Surrogate-model predictions

{"formula": "4H-SiC", "case": "Mn on Si's site next to Mn on Si's site", "xc": "ML-predicted HSE06", "remark": "shallow levels aren't counted", "ε(+2/+1) referenced to the valence band edge [eV]": 0.25}